Neural-network predictions for real and hypothetical materials (not first-principles results):

Q: What does ML-r2SCAN with HSE06 band edges give for CuAl on GaAs(001) (remark: this method failed a lab check)?
A: The φBn is 0.57 eV.